Learned estimates of DFT results for real and hypothetical materials (not first-principles results).

[ML-r²SCAN] AgAu7Ir2Bi2 (C2/m): ε″ (interband, 0.75 eV) = 62
[ML-r2SCAN+rVV10] SrAg2Bi2 (I4mm): ε″ (interband, 0.75 eV) = 21
[ML-r2SCAN+rVV10] Y4GeSr3 (I4/mmm): ε″ (interband, 0.75 eV) = 31
[ML-r²SCAN] ZnSi (Cmcm): ε″ (interband, 0.75 eV) = 14
[ML-r²SCAN] Dy3YGeAs3H4Ru4 (P4/nmm): ε″ (interband, 0.75 eV) = 15
[ML-r²SCAN] Rh3Zn7In2 (P2/m): ε″ (interband, 0.75 eV) = 37
[ML-r²SCAN] Mg5InAl (C2/c): ε″ (interband, 0.75 eV) = 100
[ML-r²SCAN] CoPd4AlP (P4/mmm): ε″ (interband, 0.75 eV) = 34
[ML-r²SCAN] Ba2Ni3Zn (Pmm2): ε″ (interband, 0.75 eV) = 28
[ML-r²SCAN] YMgPt4 (F-43m): ε″ (interband, 0.75 eV) = 51
[ML-r²SCAN] RuPtGaSi (F-43m): ε″ (interband, 0.75 eV) = 27
[ML-r²SCAN] Pd8AuSb2 (C2/m): ε″ (interband, 0.75 eV) = 51
[ML-r²SCAN] HfGa3 (I4/mmm): ε″ (interband, 0.75 eV) = 19
[ML-r²SCAN] La4AuPd (P21/m): ε″ (interband, 0.75 eV) = 56
[ML-r²SCAN] SrRhNd2 (I4/mmm): ε″ (interband, 0.75 eV) = 42
[ML-r²SCAN] BaMgPd4Sb2 (R-3m): ε″ (interband, 0.75 eV) = 26